Formula & Symmetry & Theory & Result \\
\hline
NbRh$_{4}$Ti$_{3}$ & No. 11 & ML-r2SCAN & ΔH$_{f}$ (incl. SOC) -0.73 eV atom⁻¹ \\
ScMg11In & C2/m & ML-r2SCAN & interband imaginary permittivity ε″ at 1.5 eV 42.8 \\
Bi$_{2}$MgNi$_{2}$Sc & No. 122 & ML-r2SCAN & c$_{V}$(298 K) 0.233 J/(g K) \\
Cs2K3NaCl6 & C2/m & ML-r2SCAN+rVV10 shifted to the HSE06 gap & photon energy at which the direct absorption coefficient reaches 10 μm⁻¹ 7.09 eV \\
Al$_{3}$As$_{2}$Au$_{10}$Ir$_{10}$Pt$_{15}$ & No. 12 & ML-r2SCAN & rms electron group velocity at E$_{F}$ 3.90 ×10⁵ m/s \\
MnY4Zr4 & I4/mmm & ML-r2SCAN & interband imaginary permittivity ε″ at 3 eV 12.5 \\
Mg$_{2}$MnO$_{8}$Se$_{2}$ & No. 166 & ML-r2SCAN shifted to the HSE06 gap & long-wavelength birefringence 0.038 \\
C10H18O4 & P-1 & ML-r2SCAN+SOC & spin splitting of the valence band 0.00 meV \\
AuFeGaMn$_{4}$Nd$_{5}$ & No. 194 & ML-r2SCAN & interband imaginary permittivity ε″ at 1 eV 42.3 \\
Cd$_{6}$Cs$_{3}$Mg$_{2}$P$_{9}$Zn$_{4}$ & No. 99 & ML-r2SCAN+rVV10 & hole effective mass in the ab plane 0.47 mₑ \\
AlRe$_{2}$Si$_{3}$ & No. 99 & ML-r2SCAN & C44 178.0 GPa \\
SiTe$_{4}$Zr & No. 36 & ML-r2SCAN+rVV10 shifted to the HSE06 gap & n(0) 3.57 \\